{"compound": "Ni2Al2Nd2Te3S4", "space_group": "No. 2", "system": "(001)-oriented surface, from the bulk band edges", "method": "ML-HSE06", "remark": "4f levels left out", "VBM depth below vacuum [eV]": 5.80}
{"compound": "MgFeSi2O6", "space_group": "C2/c", "system": "(11-1) surface, from the bulk band edges", "method": "ML-HSE06", "VBM depth below vacuum [eV]": 5.52}
{"compound": "Rb2TiF6 (rubidium hexafluorotitanate(IV))", "space_group": "No. 164", "system": "(0001)-oriented surface, from the bulk band edges", "method": "ML-r²SCAN", "VBM depth below vacuum [eV]": 8.44}
{"compound": "KTeOF3", "space_group": "No. 4", "system": "(102)-oriented surface, from the bulk band edges", "method": "ML-r²SCAN", "VBM depth below vacuum [eV]": 7.03}